Estimates from a network trained on simulations for possibly hypothetical materials (not simulated directly):

Crystal	Symmetry	System	Method	ΔE_f [eV]
Rb2Bi2Se3	Pnma	neutral Se vacancy, Se-rich	ML-r²SCAN+rVV10	1.97
Bi3Al5O12	Ia-3d	neutral O vacancy, O-rich	ML-r2SCAN	5.44